Machine-learning estimates, not calculations

zincblende GaAs, Re substituting for Ga complexed with Sn substituting for Ga
functional: ML-estimated HSE06 hybrid DFT
remark: shallow levels aren't counted
transition level above valence band (+2/+1): 0.36 eV